Surrogate-model predictions

an orthorhombic Pd$_3$B(110)/cubic PbS(100) junction was studied in ML-estimated r²SCAN+rVV10 (remark: this method failed a lab check: work of separation), where its work of separation W$_{sep}$ equals 1.36 J/m^2.
Within ML-estimated r²SCAN+rVV10, a Mn5Si3-type Ti$_5$Si$_3$(0001)/cubic Ba$_3$SnO(111) junction is found to have a work of separation W$_{sep}$ of 2.1 J/m^2.
a cubic LaH$_2$(111)/hexagonal Re(0001) junction was studied in ML-estimated r²SCAN+rVV10, where its work of separation W$_{sep}$ equals 2.72 J/m^2.
Within ML-estimated r²SCAN+rVV10, Fm-3m LaS(100) on P63mc CdSe(10-10) (remark: this method failed a lab check: work of separation) is found to have a work of separation W$_{sep}$ of 0.9 J/m^2.
a trigonal TiSe$_2$(0001)/trigonal V$_6$C$_5$(0001) junction was studied in ML-estimated r²SCAN+rVV10, where its work of separation W$_{sep}$ equals 0.72 J/m^2.
Within ML-estimated r²SCAN+rVV10, Ba(110) on SrO(110) (rock salt structure) (remark: this method failed a lab check: a work of adhesion's change between two substrates) is found to have a work of separation W$_{sep}$ of 1.09 J/m^2.
a hexagonal MoC(10$\bar{1}$1)/orthorhombic MgB$_4$(100) junction was studied in ML-estimated r²SCAN+rVV10 (remark: this method failed a lab check: work of separation), where its work of separation W$_{sep}$ equals 3.11 J/m^2.
Within ML-estimated r²SCAN+rVV10, Pbam Ti9Se2(010) on P213 RuSi(110) (remark: this method failed a lab check: work of separation) is found to have a work of separation W$_{sep}$ of 3.01 J/m^2.
a cubic ZrIr$_3$(100)/trigonal CaMg$_2$Bi$_2$(0001) junction was studied in ML-estimated r²SCAN+rVV10 (remark: this method failed a lab check: work of separation), where its work of separation W$_{sep}$ equals 2.9 J/m^2.
the W(110)/OsO$_2$(110) interface was studied in ML-estimated r²SCAN+rVV10 (remark: this method has passed no lab check, and failed one on pairs that react), where its work of separation W$_{sep}$ equals 3.98 J/m^2.
a fcc Cu(100)/hexagonal BaAgP(10$\bar{1}$0) junction was studied in ML-estimated r²SCAN+rVV10 (remark: this method failed a lab check: work of separation), where its work of separation W$_{sep}$ equals 1.26 J/m^2.
Within ML-estimated r²SCAN+rVV10, a cubic PbSe(110)/cubic SrCl$_2$(111) junction is found to have a work of separation W$_{sep}$ of 0.29 J/m^2.